Machine-learning estimates for real and hypothetical materials (not calculations)

We ran ML-r2SCAN on tetragonal V4W3Os [I4/mmm, tetragonal] and found that its lowest volume plasmon energy Ep is 13.4 eV.
We ran ML-r2SCAN on trigonal Ba5Sr3Si4Hg3Pd4 [P-3m1, trigonal] and found that its lowest volume plasmon energy Ep is 9.5 eV.
We ran ML-r2SCAN on cubic Hf5Nb3TlN10 [P-43m, cubic] and found that its lowest volume plasmon energy Ep is 14.2 eV.
When tetragonal SrScAs [I4/mmm, tetragonal] is calculated with ML-r2SCAN+rVV10, the lowest volume plasmon energy Ep is 13.4 eV.
When Y4ThIn5Ru2N [I4/m] is calculated with ML-r2SCAN, the lowest volume plasmon energy Ep is 13.1 eV.
When trigonal Mn12Nb8ZnGa2Ag [P-3m1, trigonal] is calculated with ML-r2SCAN, the lowest volume plasmon energy Ep is 17.2 eV.
When Ho4Pt7Ge6 [Im-3m] is calculated with ML-r2SCAN, the lowest volume plasmon energy Ep is 16.0 eV.
When triclinic Mg4ZrAl2Cu6 [P1, triclinic] is calculated with ML-r2SCAN, the lowest volume plasmon energy Ep is 13.8 eV.
We ran ML-r2SCAN on triclinic Lu4Al2Si4Pt3C [P1, triclinic] and found that its lowest volume plasmon energy Ep is 17.5 eV.
We ran ML-r2SCAN on trigonal ordered MoZn4.5Mg1.5 [P-3m1, trigonal] and found that its lowest volume plasmon energy Ep is 14.0 eV.
When orthorhombic BaLaCo2 [Pmn2_1, orthorhombic] is calculated with ML-r2SCAN, the lowest volume plasmon energy Ep is 9.1 eV.
We ran ML-r2SCAN on tetragonal Ca2RhPdO [P4/mmm, tetragonal] and found that its lowest volume plasmon energy Ep is 7.4 eV.